Formula & Space group & Case & Functional & Remark & Result \\
\hline
glassy P–Sc–Zr–O–N (19.7 at.% P, 12.9 at.% Sc, 3.2 at.% Zr, 42.3 at.% O and 21.8 at.% N) & - & - & ML-r2SCAN+rVV10 & a learned potential made the glass & density (d) 3.38 g/cm^3 \\
silver magnesium gallium selenide AgMg$_{2}$GaSe$_{4}$ & #82 & (123) slab & ML-r²SCAN & - & surface energy σ 0.55 J/m^2 \\
SrCaSc4Pd2O12 & R3 & - & ML-r²SCAN & - & B$_{0}$ 171 GPa \\
Ba7CdSn2Pd14F48 & C2 & - & ML-r²SCAN & - & estimated bandgap 1.05 eV \\
Be(0001)/KMnF$_{3}$(110) contact & - & - & ML-r2SCAN+rVV10 with HSE06 band edges & this method failed a lab check & n-SBH 2.54 eV \\
intermetallic HfNiRhZn & #216 & - & ML-r²SCAN & - & B$_{0}$ 181 GPa \\
TiS$_{2}$–monolayer WSe$_{2}$ interface & - & - & ML-r2SCAN+rVV10 with HSE06 band edges & this method failed a lab check & n-SBH 1.91 eV \\
glassy Zn–Hf–W–O (32.5 at.% Zn, 6 at.% Hf, 4.3 at.% W and 57.3 at.% O) & - & - & ML-r2SCAN+rVV10 & a learned potential made the glass & density (d) 6.58 g/cm^3 \\
calcium nickel germanide CaNiGe & #12 & - & ML-r²SCAN & - & B$_{0}$ 65 GPa \\
FeCu2Pd & R-3m & - & ML-r²SCAN & - & enthalpy of formation -0.01 eV atom⁻¹ \\
Y2WO6 & Pmn21 & Y on W's site, in the growth that favours it most & ML-r2SCAN with HSE06 band edges & further charges may be stable & formation energy (E$_{F}$ = E$_{g}$/2) 2.90 eV \\
URbSe$_{2}$Cl & #11 & Cl$_{i}$ defect & ML-HSE & further charges may be stable & acceptor ionization energy (-1/0) 0.93 eV \\
Ac20Ga3Si5Ge2C5 & Cmcm & - & ML-r²SCAN & - & plasma frequency ω$_{p}$ 1.23 eV \\
tin indium titanium oxide SnIn$_{2}$TiO$_{6}$ & #146 & at a temperature of 300 K & ML-r²SCAN & - & phonon thermal conductivity of the isotopically pure crystal 4.1 W/(m·K) \\
HfNb on amorphous Al2O3 & - & - & ML-r²SCAN & a learned potential made the glass & work of adhesion W$_{ad}$ for rigid separation 3.61 J/m^2 \\
glassy Zn–Si–W–Sn–O (26.9 at.% Zn, 5.7 at.% Si, 4.5 at.% W, 3.7 at.% Sn and 59.2 at.% O) & - & - & ML-r2SCAN+rVV10 & a learned potential made the glass & Young's modulus (Y) 85 GPa \\
silver vanadium oxide AgV$_{3}$O$_{7}$ & #31 & neutral v$_{O}$ defect, O-rich growth conditions & ML-r2SCAN+U & - & energy of formation 2.83 eV \\
Ta$_{3}$Au/InP(110) Schottky junction & - & - & ML-r2SCAN with HSE06 band edges & this method failed a lab check & n-SBH 0.33 eV \\
Mg$_{3}$SiO & #74 & magnesium hopping between interstitial positions, ion charge: 2, path: the easiest & ML-r2SCAN on a learned potential's paths & - & diffusion barrier 0.10 eV \\
melt-quenched amorphous FeTaB (atomic ratio Fe:Ta:B = 38:26:36) & - & - & ML-r²SCAN & a learned potential made the glass; the modulus is about 15% above a fully relaxed glass's & Young's modulus (Y) 224 GPa \\
amorphous Ta0.8Ge0.2O2.06N0.23 on 4H-SiC & - & - & ML-r2SCAN with hybrid band edges & a learned potential made the glass; this method failed a lab check & CBO (barrier for electrons) 0.28 eV \\
ScAl2InCo4Pd & P4/nmm & - & ML-r2SCAN+rVV10 & - & plasma frequency ω$_{p}$ 3.21 eV \\
glassy Al–Si–O–N (28.5 at.% Al, 12.8 at.% Si, 39.3 at.% O and 19.4 at.% N) & - & - & ML-r2SCAN+rVV10 & a learned potential made the glass & density (d) 3.01 g/cm^3 \\
intermetallic OsRh$_{2}$Pt & #139 & - & ML-r²SCAN & - & B$_{0}$ 321 GPa \\